Estimated by a model fitted to DFT

Task: estimate the ML-hybrid DFT (HSE06) result for C on In's site next to Ti on In's site in bixbyite In2O3 (Ia-3) (remark: shallow levels aren't counted).
Answer: (+3/+2) thermodynamic transition level above the valence band edge 0.22 eV

Q: What does ML-hybrid DFT (HSE06) give for a Mo–Be defect pair (Mo_{Ga}–Be_{i}) in β-Ga2O3 (remark: shallow levels aren't counted)?
A: The (+3/+2) thermodynamic transition level below the conduction band edge is 1.86 eV.

Task: estimate the ML-predicted hybrid DFT (HSE06) result for diffusion of O-site Br via O vacancies in polar orthorhombic HfO2 (q=+3).
Answer: migration barrier 1.73 eV

Task: estimate the ML-predicted hybrid DFT (HSE06) result for the Mn interstitial next to Zn-site B in zinc-blende ZnS (#216).
Answer: binding energy of the complex for (B_{Zn}-Mn_{i})^{+3} from B_{Zn}^{+1} + Mn_{i}^{+2} (isolated defects minus complex) -0.33 eV

Task: estimate the estimated hybrid DFT (HSE06) result for a N–Na defect pair (N_{i}–Na_{i}) in AlN (remark: shallow levels aren't counted).
Answer: (+2/+1) thermodynamic transition level above the valence band edge 1.29 eV

Task: estimate the ML-estimated hybrid DFT (HSE06) result for As on N's site next to F on N's site in wurtzite GaN (P63mc).
Answer: binding energy of the complex for (As_{N}-F_{N})^{0} from As_{N}^{0} + F_{N}^{0} (isolated defects minus complex) 0.84 eV

Task: estimate the surrogate DFT (r2SCAN) result for Te migration by the vacancy mechanism in ZnO (P63mc) (wurtzite, on O's site, paired with a vacancy of O, charge +2).
Answer: migration barrier 2.02 eV

Task: estimate the estimated DFT (r2SCAN) result for As migration by the interstitial mechanism in C (Fd-3m) (diamond-cubic, charge 0).
Answer: migration barrier 4.03 eV

Task: estimate the surrogate hybrid DFT (HSE06) result for the complex formed by a N monovacancy and vanadium at an interstitial site in sinoite (Si2N2O) (remark: shallow levels aren't counted).
Answer: (+2/+1) thermodynamic transition level above the valence band edge 1.55 eV

Q: What does ML-estimated hybrid DFT (HSE06) give for a P–vacancy defect pair (PO–VO) in rutile SnO2?
A: The binding energy of the complex for (P_{O}-V_{O})^{+1} from P_{O}^{-1} + V_{O}^{+2} (isolated defects minus complex) is 1.88 eV.

Task: estimate the ML-estimated hybrid DFT (HSE06) result for a Li–Zn defect pair (LiMo–ZnMo) in molybdenite (MoS2) (P6_3/mmc).
Answer: binding energy of the complex for (Li_{Mo}-Zn_{Mo})^{-2} from Li_{Mo}^{-1} + Zn_{Mo}^{-1} (isolated defects minus complex) 0.91 eV

Q: What does surrogate hybrid DFT (HSE06) give for an Al–Sr defect pair (AlSi–SrSi) in alpha-quartz SiO2 (P3_221) (remark: shallow levels aren't counted)?
A: The (-1/-2) thermodynamic transition level above the valence band edge is 3.59 eV.

Q: What does estimated hybrid DFT (HSE06) give for Sc on Hf's site next to a vacancy of Hf in HfZrO4 (Pc) (an ordered alloy)?
A: The binding energy of the complex for (Sc_{Hf}-V_{Hf})^{0} from Sc_{Hf}^{0} + V_{Hf}^{0} (isolated defects minus complex) is 0.74 eV.

Q: What does ML-estimated hybrid DFT (HSE06) give for a Br–Nb defect pair (BrSe–NbZn) in ZnSe?
A: The binding energy of the complex for (Br_{Se}-Nb_{Zn})^{+1} from Br_{Se}^{+1} + Nb_{Zn}^{0} (isolated defects minus complex) is 0.25 eV.

Task: estimate the ML-predicted hybrid DFT (HSE06) result for interstitial C next to interstitial Fe in diamond cubic Si (Fd-3m).
Answer: binding energy of the complex for (C_{i}-Fe_{i})^{-1} from C_{i}^{-1} + Fe_{i}^{0} (isolated defects minus complex) 1.47 eV

Q: What does ML-predicted hybrid DFT (HSE06) give for a F–K defect pair (F_{O}–K_{i}) in InGaZnO4 (P2/m) (long-range-ordered alloy)?
A: The binding energy of the complex for E_F at midgap (isolated defects minus complex) is -0.26 eV.

Task: estimate the ML-estimated hybrid DFT (HSE06) result for C on the Ce site adjacent to Ge on the Ce site in ceria (CeO2).
Answer: binding energy of the complex for (C_{Ce}-Ge_{Ce})^{-4} from C_{Ce}^{-2} + Ge_{Ce}^{-2} (isolated defects minus complex) 0.49 eV

Task: estimate the ML-estimated hybrid DFT (HSE06) result for Si on C's site next to interstitial Mn in 4H-SiC (P63mc).
Answer: binding energy of the complex for neutral defects (isolated defects minus complex) 0.38 eV

Q: What does estimated hybrid DFT (HSE06) give for an O–Mn defect pair (O_{La}–Mn_{i}) in hexagonal La2O3 (P-3m1) (remark: shallow levels aren't counted)?
A: The (-3/-4) thermodynamic transition level above the valence band edge is 4.31 eV.

Task: estimate the ML-hybrid DFT (HSE06) result for interstitial Sb diffusion in MgO (q=+3).
Answer: migration barrier 2.15 eV

Q: What does estimated hybrid DFT (HSE06) give for a Te–Zr defect pair (TeS–ZrW) in tungstenite (WS2) (P6_3/mmc) (remark: shallow levels aren't counted)?
A: The (-1/-2) thermodynamic transition level above the valence band edge is 0.61 eV.

Q: What does ML-hybrid DFT (HSE06) give for As on Te's site next to Mg on Zn's site in ZnTe (F-43m)?
A: The binding energy of the complex for (As_{Te}-Mg_{Zn})^{-1} from As_{Te}^{-1} + Mg_{Zn}^{0} (isolated defects minus complex) is 0.22 eV.

Q: What does ML-estimated hybrid DFT (HSE06) give for a Ga–P defect pair (GaGe–PGe) in rutile GeO2 (remark: shallow levels aren't counted)?
A: The (+1/0) thermodynamic transition level above the valence band edge is 0.04 eV.

Q: What does ML-predicted DFT (r2SCAN) give for interstitial Ga diffusion in bixbyite Y2O3 (q=-1)?
A: The migration barrier is 1.06 eV.

Q: What does ML-predicted DFT (r2SCAN) give for interstitial Mo diffusion in θ-Al2O3 (q=+3)?
A: The migration barrier is 1.57 eV.

Q: What does ML-predicted hybrid DFT (HSE06) give for a Na–Sc defect pair (NaGa–ScIn) in CuAu-I ordered InGaAs2 (long-range-ordered alloy)?
A: The binding energy of the complex for (Na_{Ga}-Sc_{In})^{-2} from Na_{Ga}^{-2} + Sc_{In}^{0} (isolated defects minus complex) is -0.02 eV.

Task: estimate the surrogate DFT (r2SCAN) result for interstitial He diffusion in Rh.
Answer: migration barrier 0.37 eV

Task: estimate the ML-hybrid DFT (HSE06) result for an Y–Cu defect pair (Y_{Ga}–Cu_{i}) in GaP.
Answer: binding energy of the complex for (Y_{Ga}-Cu_{i})^{+1} from Y_{Ga}^{0} + Cu_{i}^{+1} (isolated defects minus complex) 0.23 eV

Task: estimate the ML-estimated hybrid DFT (HSE06) result for Al on Zr's site next to interstitial N in monoclinic ZrO2 (P21/c) (remark: shallow levels aren't counted).
Answer: (+4/+2) thermodynamic transition level above the valence band edge 0.58 eV

Task: estimate the estimated hybrid DFT (HSE06) result for a Fe–O defect pair (Fe_{i}–O_{i}) in β-Si3N4 (remark: shallow levels aren't counted).
Answer: (0/-1) thermodynamic transition level above the valence band edge 2.4 eV

Task: estimate the ML-predicted hybrid DFT (HSE06) result for an As–Si defect pair (AsTi–SiTi) in anatase TiO2.
Answer: binding energy of the complex for (As_{Ti}-Si_{Ti})^{-1} from As_{Ti}^{-1} + Si_{Ti}^{0} (isolated defects minus complex) 0.26 eV

Task: estimate the surrogate hybrid DFT (HSE06) result for a Be–F defect pair (BeSi–FO) in ZrSiO4 (I4_1/amd).
Answer: binding energy of the complex for neutral defects (isolated defects minus complex) 5.86 eV